formula & symmetry & case & theory & remark & result \\
\hline
InP0.6875As0.3125–GaSb0.9375P0.0625 heterointerface, (001) orientation, at the in-plane lattice constant of InP & - & - & ML-HSE06 + SOC & this method failed a lab check & hole barrier from the first layer into the second -0.99 eV \\
LaY4Al5 & P4/mmm & - & ML-r2SCAN meta-GGA & - & bulk modulus 62 GPa \\
ZrGa6Al(010) surface & Cmmm & - & ML-RPBE & - & adsorption energy of CH3 by RPBE 0.89 eV \\
amorphous Sb31Ga43S26 & - & - & ML-r2SCAN+rVV10 & a learned potential made the glass & formation energy -0.25 eV/atom \\
SrO(100) contacted by hexagonal Co(0001) & - & - & ML-r2SCAN+rVV10 with HSE06 band edges & this method failed a lab check & electron barrier 2.12 eV \\
Al6C5 & P-3m1 & - & ML-r2SCAN meta-GGA & - & electronic permittivity by r2SCAN 7.89 \\
ZrCoP & Pnma & (013) surface & ML-r2SCAN meta-GGA & - & work function 3.79 eV \\
AlGe2P & R3m & - & ML-r2SCAN meta-GGA & - & shear modulus 53 GPa \\
KYHgCl6 & P-31c & - & ML-r2SCAN+rVV10 & - & hole mass 9.9 m_e \\
Pa5Si3 & P63/mcm & - & ML-r2SCAN meta-GGA & - & phonon-limited resistivity at 300 K 96 μΩ cm \\
LaCuSi2 & Cmcm & neutral missing silicon atom (v(Si)), under silicon-rich conditions & ML-r2SCAN meta-GGA & - & formation energy 1.16 eV \\
Be5Au in contact with Si(111), with Er segregated at the interface & - & - & ML-r2SCAN with HSE06 band edges & this method failed a lab check; 4f levels left out & electron barrier 0.35 eV \\
amorphous 67.4SiO2-25.7CaO-7Y2O3 (mol%) & - & - & ML-r2SCAN+rVV10 & a learned potential made the glass & density 2.96 g/cm³ \\
Sr2GeO3 & P3 & - & ML-r2SCANh & - & electronic permittivity 3.62 \\
Sr6Cr3Cl8F16 & C2/m & - & ML-r2SCAN meta-GGA & - & mean linear thermal expansion at 300 K 21.3 ppm/K \\
Cs2SrMg2Ta2SnO11 & P-1 & - & ML-HSE06 hybrid DFT & - & estimated band gap 5.20 eV \\
KAgF4 & I4/mcm & - & ML-r2SCAN meta-GGA & without LO-TO splitting & highest zone-center phonon frequency 579 cm-1 \\
Zr2IrGe2 & P4/mbm & - & ML-r2SCAN meta-GGA & - & estimated band gap 0.00 eV \\
ThSeS(0001) surface & R3m & - & ML-r2SCAN+rVV10 & - & ionization energy 6.64 eV \\
Cu2Au2Ge & C2/m & - & ML-HSE06 hybrid DFT & - & estimated band gap 0.00 eV \\
BaGeTeS6 & P312 & - & ML-HSE06 hybrid DFT & - & estimated band gap 1.68 eV \\
Pm-3m HoRh(100) on Fm-3m KCl(100) & - & - & ML-r2SCAN+rVV10 & this method failed a lab check & work of separation 0.65 J/m² \\
Tc in contact with amorphous Al2O3, with 4.5 O/nm² at the interface & - & - & ML-r2SCAN meta-GGA & a learned potential made the glass & unrelaxed work of separation 2.00 J/m² \\
AgNiSbS3 & P212121 & N on S's site & ML-r2SCAN with HSE06 band edges & further charges may be stable & transition level above valence band (0/-1) 0.34 eV \\
ScNbO4(010) with a PtS(101) overlayer & - & - & ML-r2SCAN+rVV10 & this method failed a lab check & work of separation 0.79 J/m² \\
SnSb4Se7 & P21/m & - & ML-r2SCAN+rVV10 & - & hole mass 0.58 m_e \\
Ni2MnZn(110) surface & Fm-3m & - & ML-RPBE & - & adsorption energy of Cl by RPBE -1.23 eV \\
LaLu0.5Sc0.5O3–Pb0.5Sr0.5ZrO3 heterointerface, (001) orientation, at the in-plane lattice constant of KTaO3 & - & - & an ML model of a dielectric-dependent hybrid + SOC & this method failed a lab check & hole barrier from the first layer into the second -0.53 eV \\
Mg5CN2 & P63mc & - & ML-HSE06 hybrid DFT & - & estimated band gap 1.54 eV \\
amorphous Si68B32 (density 2.235 g/cm³) & - & - & ML-r2SCAN+rVV10 & a learned potential made the glass & formation energy 0.32 eV/atom \\
Lu4As3Se & P2/c & - & ML-r2SCAN meta-GGA & - & shear modulus 62 GPa \\
interface between W(110) and scheelite-structured SrMoO4(001) & - & - & ML-r2SCAN+rVV10 with HSE06 band edges & - & electron barrier 0.84 eV \\